Neural-network predictions for known or invented materials (not calculations)

ML-r²SCAN+D3 predicts that amorphous Sb0.14Te0.34S0.52 (remark: a learned potential made the glass) has an estimated band gap excluding tail states of 1.0 eV.

ML-r²SCAN+rVV10 predicts that the (112) surface plane of zirconium osmium hydride (ZrOsH3) (No. 63) has a work function φ of 4.2 eV.